Surrogate-model predictions

P6/mmm ThIr5(0001) with a Fm-3m diiridium phosphide (100) overlayer / surrogate r2SCAN+rVV10 / work of separation: 5.25 J/m²
I4/mcm cobalt distannide (110) with an Im-3m iron(100) overlayer / surrogate r2SCAN+rVV10 / work of separation: 2.61 J/m²
silver(111)/Co-ended FeSi-structured cobalt monosilicide (111) / surrogate r2SCAN+rVV10 (remark: this method has passed no lab check, and failed one on pairs that react) / work of separation: 2.14 J/m²
Pm-3m ErMg(111) on R-3m Pt3Te4(0001) / surrogate r2SCAN+rVV10 / work of separation: 2.56 J/m²